Rough figures, taken from calculations and perturbed at random.

The value we adopt for the approximate HSE06 with spin–orbit coupling valence band discontinuity ΔE$_v$ (positive if higher in AlP$_{0.75}$Sb$_{0.25}$) of the AlPSb (Sb content 25%)/InAlP (In content 50%) heterojunction, strained to GaAs (001) is 0.42 eV.
Approximate HSE06 trap depth E$_c$ − E$_t$ (0/−) for a vacancy–Fe defect pair (VN–FeGa) in wurtzite GaN (P6$_3$mc, No. 186): 0.50 eV.
With the approximate HSE06 functional, the segregation energy from bulk In$_{0.25}$Ga$_{0.75}$As for Sn in place of Ga or In at the interface of In0.25Ga0.75As on GaAs(001) (1.56×10¹⁴ per cm²) works out to about 0.00 eV.
According to approximate HSE06, the pair binding energy (($\mathrm{C_{i}}$-$\mathrm{C_{i}}$)$^{0}$ from $\mathrm{C_{i}}^{0}$ + $\mathrm{C_{i}}^{0}$, > 0 is attractive) for a C–C defect pair ($\mathrm{C_{i}}$–$\mathrm{C_{i}}$) in C (Fd$\bar{3}$m, No. 227) equals 7.0 eV.
For a system consisting of Pnma Ni2Si(100) on Pnma GeSe(100) (remark: this method failed a lab check: work of separation), the approximate r2SCAN+rVV10 work per unit area to separate the interface into two free surfaces is about 1.9 J/m².
The approximate r2SCAN free energy of grain boundary segregation for Re in Pd at 450 K is -0.6 eV.
As for vacancy-mediated Si diffusion on the Ru sublattice in hcp Ru, the E$_b$(sol–vac) (attraction positive) with approximate r2SCAN comes out at 0.3 eV.
The value we adopt for the approximate HSE06 pair binding energy (neutral pair from neutral constituents, > 0 is attractive) of a H–Ge defect pair ($\mathrm{H_{i}}$–$\mathrm{Ge_{Y}}$) in cubic O$_3$Y$_2$ is about 3.62 eV.
Checked the approximate r2SCAN+rVV10 with HSE06 band edges valence band discontinuity ΔE$_v$ (positive if higher in MgCN$_2$) for R-3m MgCN2(11-20) on Pnnm RuP2(010) and got about -1.43 eV.
The approximate r2SCAN+rVV10 with HSE06 band edges data give the conduction band discontinuity ΔE$_c$ (positive if higher in B) for R-3m B(10-11) on R3m MoS2(0001) as 0.68 eV.
The valence band discontinuity ΔE$_v$ (positive if higher in PtS$_2$) obtained with approximate r2SCAN+rVV10 with HSE06 band edges for a SnS$_2$/PtS$_2$ van der Waals heterostructure (remark: this method failed a lab check: barrier for holes) is 0.70 eV.
The pair binding energy (neutral pair from neutral constituents, > 0 is attractive) for a vacancy–Na defect pair (VSr–NaSr) in tetragonal O$_3$SrTi (remark: sensitive to the host's soft mode; the perfect host can distort, which the reference lacks; the host may rearrange around Na_Sr–v_Sr(0); the host may rearrange around v_Sr(0)), according to approximate HSE06, is about 0.80 eV.
With the approximate r2SCAN functional, the free energy of grain boundary segregation for magnesium in copper at 400 K works out to about -0.2 eV.
The predicted migration energy (E$_m$) for three-dimensional transport for Mg migration by the vacancy mechanism in TiO2 (P42/mnm, rutile, on Ti's site, paired with a vacancy of Ti, charge -6) (remark: 1 of the search's elastic bands or relaxations gave no result, which could hide a lower path; The guest and the vacancy have formal charges of one sign, so they may repel, and be kept together only by the definition), using approximate HSE06, is 1.86 eV.
For a Zn–Ga defect pair (ZnGa–GaZn) in GaInO$_4$Zn (P2/m, No. 10, compositionally ordered alloy), the trap depth E$_c$ − E$_t$ (+/0) expected from approximate HSE06 is about 2.6 eV.
Within the approximate r2SCAN+rVV10 approximation, the work per unit area to rigidly separate the interface for the 1L-α-In$_2$Se$_3$ (octahedral In down)/Ti$_2$CCl$_2$ interface takes the value about 0.15 J/m².
For a system consisting of a Te–Si defect pair (TeP–SiGa) in cubic GaP, the approximate r2SCAN lowest energy found at a separation of 4.52 Å relative to the nearest-neighbor pair (charge state +2) is 0.02 eV.
